{"formula": "Co6O11F", "sg": "Amm2", "xc": "ML-r2SCAN", "largest atomic magnetic moment [μ_B]": 0.67}